Estimated by a model fitted to DFT

compound; method; remark; ideal work of separation [J/m^2]
Sn(100) on GeO2(110) (rutile structure); ML-estimated r2SCAN+rVV10; this method failed a lab check: a work of adhesion's change between two substrates; 0.74
Pt(001) on Ga2O3(100) (β-gallia structure); ML-estimated r2SCAN+rVV10; this method failed a lab check: a work of adhesion's change between two substrates; 0.93
ZrN(100) on CsCl(100); ML-estimated r2SCAN+rVV10; this method failed a lab check: work of separation; 0.5
P63/mmc MnAs(10-10) on I4/m Hf5Te4(110); ML-estimated r2SCAN+rVV10; -; 0.98
Nb3S4(10-10) on Rb2PtCl6(110); ML-estimated r2SCAN+rVV10; this method failed a lab check: work of separation; 1.23
R-3m Ba3As2O8(01-12) on P42/mnm SnO2(100); ML-estimated r2SCAN+rVV10; -; 1.15
Pm-3m MgPd(110) on Pnma NdGaO3(100); ML-estimated r2SCAN+rVV10; this method failed a lab check: work of separation; 1.77
ZnTe(100) on RbF(100); ML-estimated r2SCAN+rVV10; -; 0.37
Pr(0001) on K(110); ML-estimated r2SCAN+rVV10; -; 0.59
TaAs2(10-1) on Ag2SiO3(010); ML-estimated r2SCAN+rVV10; this method failed a lab check: work of separation; 1.31
Fm-3m PbSe(110) on I-42d CuAlTe2(001); ML-estimated r2SCAN+rVV10; -; 0.43
CaTiO3(100) on cubic GaN(110); ML-estimated r2SCAN+rVV10; -; 1.65
Nb5Te4(110) on hexagonal Co(10-11); ML-estimated r2SCAN+rVV10; -; 1.94
AlP(110) on Li3Sb(110); ML-estimated r2SCAN+rVV10; -; 0.88
TiSi2(010) (Cmcm) on MnTiO3(0001); ML-estimated r2SCAN+rVV10; this method failed a lab check: work of separation; 1.74
V3B2(100) on VB(010); ML-estimated r2SCAN+rVV10; -; 6.79
ZnSe(110) on ZnAl2O4(100); ML-estimated r2SCAN+rVV10; -; 1.78
Co2MnGe(110) on MgGeO3(110); ML-estimated r2SCAN+rVV10; this method failed a lab check: work of separation; 0.92
HfB2(10-11) on Ga4GeO8(20-1); ML-estimated r2SCAN+rVV10; this method failed a lab check: work of separation; 1.17
W2C(010) on NbC(100); ML-estimated r2SCAN+rVV10; -; 3.4
Mo3Ge(110) on SrNbO3(100); ML-estimated r2SCAN+rVV10; -; 2.66
Pnma Pd3B(001) on Im-3m Li(110); ML-estimated r2SCAN+rVV10; -; 2.43
Sm(0001) on ZrSi(010); ML-estimated r2SCAN+rVV10; -; 2.64
W(110) on CoSi2(111) (fluorite structure); ML-estimated r2SCAN+rVV10; this method has passed no lab check, and failed one on pairs that react; 4.47